Estimated by a model fitted to DFT

| Crystal | Space group | Case | Method | E_b for Fermi energy at mid-gap (positive means attraction) [eV] |
|---|---|---|---|---|
| quartz (SiO2) | P3221, No. 154 | Cu-Ge pair (Cu_i–Ge_Si) | surrogate HSE06 | 0.1 |